# Approximate values from a learned model for known or invented materials

ML-r2SCAN meta-GGA run on LiFe(SO4)2 (#12) finished: hole eff. mass = 4 m0